These calculated values have been blurred a little, so none is exact

| Formula | Symmetry | Case | Theory | Remark | Result |
|---|---|---|---|---|---|
| HfO$_{2}$ | Pca2$_{1}$ | Al$_{Hf}$–Ta$_{Hf}$ pair | approximate HSE06 | some electrons of Al_Hf–Ta_Hf(-3) may be the host's own | charge-state transition level (-3/-2) under the CBM 0.46 eV |
| alpha-Al2O3 | R-3c | La on Al's site next to Ti on Al's site | approximate HSE06 | - | charge-state transition level (+2/+3) referenced to the VBM -0.03 eV |
| bixbyite In$_{2}$O$_{3}$ | - | C$_{O}$–Ti$_{In}$ pair | approximate HSE06 | - | charge-state transition level (+1/+2) referenced to the VBM 2.6 eV |
| β-Si$_{3}$N$_{4}$ | - | B$_{Si}$–C$_{N}$ pair | approximate HSE06 | - | binding energy of the complex (neutral defects, positive means attraction) 0.74 eV |
| HfSiO4 | I41/amd | B on Si's site next to Ti on Hf's site | approximate HSE06 | - | charge-state transition level (-1/0) referenced to the VBM 0.35 eV |
| wurtzite AlN | P6$_{3}$mc | Zr$_{Al}$–N$_{i}$ pair | approximate HSE06 | - | binding energy of the complex ((Zr$_{Al}$-N$_{i}$)$^{0}$ from Zr$_{Al}^{+1}$ + N$_{i}^{-1}$, positive means attraction) 2.12 eV |
| β-SiC | - | H$_{i}$ | approximate HSE06 | - | charge-state transition level (-1/+1) referenced to the VBM 1.82 eV |
| ZnTe | F-43m | vacancy of Zn next to interstitial H | approximate HSE06 | - | binding energy of the complex ((V$_{Zn}$-H$_{i}$)$^{-1}$ from V$_{Zn}^{-2}$ + H$_{i}^{+1}$, positive means attraction) 1.27 eV |
| GaN | P63mc | K migration by the interstitial mechanism, wurtzite, charge +1 | approximate r2SCAN | - | migration barrier in the (0 0 1) plane 0.43 eV |
| alpha-quartz SiO$_{2}$ | P3$_{2}$21 | C$_{Si}$–Na$_{i}$ pair | approximate HSE06 | C_Si–Na_i can rearrange into a lower defect | binding energy of the complex ((C$_{Si}$-Na$_{i}$)$^{0}$ from C$_{Si}^{0}$ + Na$_{i}^{0}$, positive means attraction) 1.81 eV |
| anatase TiO$_{2}$ | I4$_{1}$/amd | V$_{O}$–H$_{i}$ pair | approximate HSE06 | the atom fills the vacancy | binding energy of the complex (neutral defects, positive means attraction) 1.09 eV |
| ZrSiO$_{4}$ | I4$_{1}$/amd | N$_{O}$–N$_{O}$ pair | approximate HSE06 | N_O–N_O(+4) may not be converged; the host may rearrange around N_O–N_O(+4); N_O(+5) can rearrange into a lower defect; N_O(+5) may not be converged; the host may rearrange around N_O(+5) | binding energy of the complex (p-type limit, E$_{F}$ = E$_{v}$, positive means attraction) -2.5 eV |
| c-BN | - | Mg$_{B}$–V$_{B}$ pair | approximate HSE06 | Mg_B–v_B(0) can rearrange into a lower defect; Mg_B–v_B can rearrange into a lower defect | binding energy of the complex ((Mg$_{B}$-V$_{B}$)$^{0}$ from Mg$_{B}^{0}$ + V$_{B}^{0}$, positive means attraction) 1.71 eV |
| m-ZrO$_{2}$ | - | Ge$_{Zr}$–Nb$_{Zr}$ pair | approximate HSE06 | - | binding energy of the complex (neutral defects, positive means attraction) 0.13 eV |
| c-Si | - | V$_{Si}$–H$_{i}$ pair | approximate HSE06 | - | charge-state transition level (0/+1) referenced to the VBM 0.19 eV |
| β-Ga2O3 | C2/m | Hf on Ga's site next to N on O's site | approximate HSE06 | - | charge-state transition level (0/+1) referenced to the VBM 1.2 eV |
| InGaZnO4 | P2/m | Mg on Zn's site next to a vacancy of In, an ordered alloy | approximate HSE06 | Mg_Zn–v_In(-2) can rearrange into a lower defect; Mg_Zn–v_In can rearrange into a lower defect | binding energy of the complex (E$_{F}$ = E$_{v}$ + E$_{g}$/2, positive means attraction) -0.24 eV |
| sinoite (Si$_{2}$N$_{2}$O) | - | N$_{O}$–N$_{O}$ pair | approximate HSE06 | - | charge-state transition level (+1/+2) referenced to the VBM 0.09 eV |
| argutite (GeO$_{2}$) | - | Al$_{Ge}$–H$_{i}$ pair | approximate HSE06 | - | binding energy of the complex (E$_{F}$ = E$_{v}$ + E$_{g}$/2, positive means attraction) 0.77 eV |
| diamond-cubic Ge | - | S$_{Ge}$–F$_{i}$ pair | approximate HSE06 | - | binding energy of the complex ((S$_{Ge}$-F$_{i}$)$^{-1}$ from S$_{Ge}^{0}$ + F$_{i}^{-1}$, positive means attraction) 0.71 eV |
| SrTiO3 | I4/mcm | Cu migration by the interstitial mechanism, tetragonal, charge +2, unpaired electrons: 1 | approximate r2SCAN | - | 3D migration energy barrier E$_{m}$ 2.22 eV |
| La2O3 | P-3m1 | Ca migration by the vacancy mechanism, hexagonal, on La's site, paired with a vacancy of La, charge -4 | approximate r2SCAN | The guest and the vacancy have formal charges of one sign, so they may repel, and be kept together only by the definition | migration barrier in the (0 0 1) plane 1.86 eV |
| bixbyite Y$_{2}$O$_{3}$ | - | Al$_{Y}$–Ca$_{Y}$ pair | approximate HSE06 | the host may rearrange around Al_Y–Ca_Y(+1) | binding energy of the complex ((Al$_{Y}$-Ca$_{Y}$)$^{+1}$ from Al$_{Y}^{+2}$ + Ca$_{Y}^{-1}$, positive means attraction) 0.75 eV |
| SnO | P4/nmm | interstitial nitrogen (N$_{i}$) diffusion, tetragonal, 1- charge state | approximate r2SCAN | In r2SCAN a form with the displaced host atom further from the guest, or the host further rearranged, lies up to 0.5 eV below the lowest compact form | migration barrier in the (0 0 1) plane 1.13 eV |
| HfZrO4 | Pc | Si migration by the interstitial mechanism, ordered ferroelectric, charge +4 | approximate r2SCAN | - | migration energy along [1 0 0] 1.68 eV |
| wurtzite ZnO | - | N$_{O}$–Zn$_{i}$ pair | approximate HSE06 | - | charge-state transition level (+1/+2) referenced to the VBM 0.25 eV |
| MgO | Fm$\bar{3}$m | interstitial titanium (Ti$_{i}$) diffusion, rock-salt, 4+ charge state | approximate r2SCAN | In r2SCAN another form that isn't compact lies up to 0.3 eV below the one that the barrier counts from | 3D migration energy barrier E$_{m}$ 2.56 eV |
| SnO$_{2}$ | P4$_{2}$/mnm | interstitial fluorine (F$_{i}$) diffusion, rutile, 1- charge state | approximate HSE06 | - | migration energy along [0 0 1] 0.4 eV |